ML-r²SCAN+rVV10 gives amorphous gallium zinc tin indium oxide (Zn/(Ga+Zn+Sn+In) = 0.29, Sn/(Ga+Zn+Sn+In) = 0.26, In/(Ga+Zn+Sn+In) = 0.14) (remark: a learned potential made the glass) a density of 6.03 g/cm3.
ML-r²SCAN+rVV10 predicts that amorphous ITZO (In:Sn:Zn = 42:36:22) (remark: a learned potential made the glass) has a density of 6.59 g/cm3.
ML-r²SCAN+rVV10 gives amorphous SiBaBAlON (23 at.% Si, 7.8 at.% Ba, 5.3 at.% B, 4.9 at.% Al, 38.3 at.% O and 20.6 at.% N) (remark: a learned potential made the glass) a density of 3.30 g/cm3.
ML-r²SCAN+rVV10 predicts that amorphous Sn-Sb (43 at.% Sb, balance Sn) (remark: a learned potential made the glass) has a density of 6.28 g/cm3.
ML-r²SCAN+rVV10 predicts that amorphous Si76B13Al11 oxynitride with 35% N (remark: a learned potential made the glass) has a density of 2.53 g/cm3.
ML-r²SCAN+rVV10 predicts that amorphous S-Si-In-Te (14 at.% Si, 10 at.% In and 8 at.% Te, balance S) (remark: a learned potential made the glass) has a density of 2.89 g/cm3.
ML-r²SCAN+rVV10 predicts that amorphous Te-Se-As (28 at.% Se and 5 at.% As, balance Te) (remark: a learned potential made the glass) has a density of 5.38 g/cm3.
ML-r²SCAN+rVV10 gives amorphous Hf76Zr19Y5 oxide (remark: a learned potential made the glass) a density of 8.56 g/cm3.